Machine-learning estimates, not calculations

At the estimated HSE06 level, a complex of the V_Si defect and the Se-on-O substitution at nearest-neighbour separation in α-quartz SiO2 shows a neutral complex dissociation energy of 6.75 eV.

According to surrogate HSE06, the nearest-neighbour configuration of W occupying one Sn site and Al substituting for Sn in rutile SnO2 has a binding energy (positive if they attract) (Al_Sn(-1) + W_Sn(+1) → Al_Sn–W_Sn(0)) of 0.56 eV.

According to ML-predicted HSE06, a nearest-neighbor pair of an extra, interstitial N atom and a Be atom occupying a Si site in 3C-SiC (space group F-43m) has a binding energy (Fermi level at the conduction band's bottom) of 0.95 eV.

At the estimated HSE06 level, C occupying one In site paired with a vacancy left by a missing In atom at nearest-neighbour distance in zinc-blende InP (space group F-43m) shows an association energy for C_In(+1) + v_In(0) → C_In–v_In(+1) of 0.57 eV.

According to surrogate HSE06, the nearest-neighbour configuration of substitutional C on the Zr site and Ca on the Zr sublattice in monoclinic ZrO2 (space group P21/c) has a binding energy of the -2 complex of 0.8 eV.

At the surrogate HSE06 level, the Mn_Si-Sr_Si pair in sinoite (Si2N2O) shows a neutral binding energy of 1.16 eV.

According to ML-estimated DFT-HSE06, P on Hf's site next to interstitial vanadium (V, which isn't a vacancy) in monoclinic HfO2 (space group P21/c) has an association energy (energy cost of separating the pair) for P_Hf[-3] + vanadium_i[-1] → (P_Hf-vanadium_i)[-4] of 1.76 eV.

At the ML-estimated HSE06 level, Ta at a site normally held by Ga and the Si-on-P substitution side by side in zinc-blende GaP (space group F-43m) shows a binding energy (positive if they attract) (Si_P(-1) + Ta_Ga(0) → Si_P–Ta_Ga(-1)) of 0.13 eV.

At the surrogate HSE06 level, tin at an aluminum site paired with tin replacing an aluminum atom in zinc-blende AlAs shows a binding energy, neutral complex from neutral partners of -0.27 eV.

According to ML-estimated HSE06, a nearest-neighbor pair of substitutional potassium on the yttrium sublattice and fluorine replacing an oxygen atom in cubic Y2O3 (space group Ia-3) has a binding energy of the neutral pair of 4.75 eV.

According to surrogate HSE06, Mg substituting for Zr next to a single Li atom replacing Hf in HfZrO4 (space group Pc) (an ordered alloy) has a binding energy (attraction positive) for Li_Hf(-3) + Mg_Zr(-2) → Li_Hf–Mg_Zr(-5) of -0.76 eV.

According to ML-HSE06, the Sr-on-Ca substitution adjacent to Ag occupying one Ca site in fluorite CaF2 has a binding energy (positive if they attract) (Ag_Ca(0) + Sr_Ca(0) → Ag_Ca–Sr_Ca(0)) of 0.27 eV.

At the ML-predicted HSE06 level, the Lu_Zn-Sc_Zn complex in B4 ZnO shows a binding energy with pair and constituents neutral of -0.41 eV.

According to surrogate HSE06, the F_As-Y_Ga pair in zinc-blende GaAs has a binding energy for all-neutral constituents of 1.17 eV.

According to ML-predicted HSE06, the Au_Ge-Te_Ge pair in diamond-cubic Ge (space group Fd-3m) has a binding energy (Fermi level at the conduction band's bottom) of 1.66 eV.

At the ML-estimated HSE06 level, the Cu interstitial as a nearest neighbour of an extra Cl atom between lattice sites in B1 MgO shows a binding energy with the Fermi level at the conduction band's bottom of 0.38 eV.

At the ML-HSE06 level, the Fe_Ga-Ga_i complex in wurtzite GaN (space group P63mc) shows a reaction energy gain for Fe_Ga(0) + Ga_i(+3) → Fe_Ga–Ga_i(+3) of 1.03 eV.

At the ML-predicted HSE06 level, a complex of substitutional Cd on the Sn sublattice and an extra, interstitial C atom in romarchite (SnO) shows a binding energy (positive if they attract) (Fermi level at the conduction band's bottom) of 1.45 eV.

At the ML-predicted HSE06 level, a Co interstitial beside substitutional W on the Cu sublattice in Cu2O (space group Pn-3m) shows a binding energy (positive if they attract) (Fermi level at the valence band's top) of -0.76 eV.

According to ML-HSE06, one Si atom in place of a host La atom adjacent to a single Zn atom replacing La in rhombohedral LaAlO3 has a binding energy of the neutral pair of 4.76 eV.

According to ML-estimated HSE06, the C_Al substitutional defect directly beside As occupying one Al site in theta-Al2O3 has a fixed-charge binding energy for As_Al(-2) + C_Al(-1) → As_Al–C_Al(-3) of 1.23 eV.

At the surrogate HSE06 level, P on As's site next to Zr on B's site in cubic BAs shows a binding energy, neutral complex from neutral partners of 0.27 eV.

According to surrogate HSE06, a nearest-neighbor pair of Sb at a Ga site and Al in place of one Ga atom in monoclinic Ga2O3 has a binding energy of the complex formed via Al_Ga(0) + Sb_Ga(0) → Al_Ga–Sb_Ga(0) of 0.04 eV.

At the ML-predicted HSE06 level, a complex of hafnium substituting for aluminum and indium in place of one aluminum atom in wurtzite AlN shows a pair binding energy (Hf_Al(0) + In_Al(0) → Hf_Al–In_Al(0)) of 0.14 eV.

At the surrogate HSE06 level, an O atom occupying a S site paired with a Li_i interstitial in 2H-MoS2 (space group P63/mmc) shows a binding energy evaluated at mid-gap of 0.09 eV.

At the ML-HSE level, lithium at an interstitial site complexed with vanadium at an interstitial site in diamond cubic Si shows a pairing energy (Li$_\text{i}^{1+}$ + vanadium$_\text{i}^{0}$ + e⁻ -> (Li$_\text{i}$–vanadium$_\text{i}$)$^{0}$, energy released on pairing) of 0.65 eV.

According to estimated HSE06, the Na_i defect with the S vacancy as its nearest neighbour in 2H-WS2 has a binding energy (positive if they attract) (between neutral defects) of 1.3 eV.

According to ML-HSE06, one Sr atom in place of a host B atom paired with the Se_N substitutional defect at nearest-neighbour distance in bulk hexagonal BN has a complex binding energy, Se_N(+1) + Sr_B(-1) → Se_N–Sr_B(0) of 2.08 eV.

According to ML-HSE06, Be substituting for C as a nearest neighbour of La at a site normally held by C in cubic diamond (C) has a reaction energy gain for Be_C(0) + La_C(+2) → Be_C–La_C(+2) of 6.61 eV.

According to ML-estimated HSE06, S on O's site next to interstitial Cu in alpha-quartz GeO2 (space group P3121) has a binding energy of the +2 complex of 0.03 eV.

According to ML-predicted HSE06, a Zn vacancy beside Nb substituting for Ga in InGaZnO4 (space group P2/m) (an ordered alloy) has a fixed-charge binding energy for Nb_Ga(+2) + v_Zn(-2) → Nb_Ga–v_Zn(0) of 1.8 eV.

According to surrogate HSE06, the F_Te-Sn_Cd complex in zinc-blende CdTe has a binding energy (positive if they attract) (Fermi level at the conduction band's bottom) of 0.9 eV.